Y2PdZn3Ga4 (space group P-4m2), pair of Y_Pd and Pd_Y antisite defects, charge: 0
functional: ML-r2SCAN
energy cost of swapping two nearby atoms: 2.19 eV

Hf3PtC (space group Cmcm), pair of C_Hf and Hf_C antisite defects, charge: 0
functional: ML-r2SCAN
energy cost of swapping two nearby atoms: 9.99 eV

LaIr2AlB (space group Cmcm), pair of La_Ir and Ir_La antisite defects, charge: 0
functional: ML-r2SCAN
energy cost of swapping two nearby atoms: 5.14 eV

Ni7Fe22O40 (space group C2), pair of Ni_Fe and Fe_Ni antisite defects, charge: 0
functional: ML-r2SCAN+U
energy cost of swapping two nearby atoms: -0.01 eV